Within ML-r2SCAN, tantalum thallium gallium oxide (TaTlGaO5) [Pnnm, No. 58] is found to have a shear elastic modulus of 60 GPa.
Within ML-r2SCAN+rVV10, the (010) surface of In4Te3S [P2/c] is found to have a vacuum work function of 4.35 eV.
Within ML-r2SCAN+rVV10, Br2SSeZr [Pc, No. 7] is found to have a formation enthalpy of -1.33 eV per atom.
Ba3NF3 [C2221] was studied in ML-r2SCAN0, where its high-frequency dielectric constant ε_∞ equals 3.33.
Substitutional molybdenum on the yttrium site in yttrium aluminum nitride (YAl7N8) [Cm, No. 8] (Δμ at the growth limit of lowest defect ΔH_f) was studied in ML-r2SCAN with HSE06 band edges (remark: further charges may be stable), where its formation energy with the Fermi level at midgap equals -0.55 eV.
Within ML-HSE06 + spin-orbit coupling, the GaAs/Ga0.3125Al0.6875P heterojunction grown on GaAs(110) (remark: this method failed a lab check) is found to have a CBM of Al0.6875Ga0.3125P relative to GaAs of -0.05 eV.
A single hafnium impurity atom in Pd [Fm-3m, No. 225] was studied in ML-r2SCAN, where its dissolution energy from the elemental solute equals -3.78 eV.
Within ML-r2SCAN+rVV10 with HSE06 band edges, orthorhombic LaRh(010) deposited on cubic SrTiO3(100), lattice match 2 (remark: this method failed a lab check) is found to have an electron Schottky barrier of 0.18 eV.
Mn3Na5Sb2Te10 [P1, No. 1] was studied in ML-r2SCAN+U, with PBEsol+U's ε∞, where its ε_s equals 27.3.
the tetragonal InGaAs2(100) [zincblende (110)]/cubic KTaO3(100) interface was studied in ML-r2SCAN+rVV10 (remark: this method failed a lab check), where its ideal work of separation equals 0.56 J/m^2.
the a-HfO2–crystalline Ti3MoN4 interface was studied in ML-r2SCAN (remark: a learned potential made the glass), where its ideal work of separation with unrelaxed surfaces equals 1.86 J/m^2.
Within ML-r2SCAN, a Gd contact to F-terminated diamond(111) is found to have a γ_int of -6.37 J/m^2.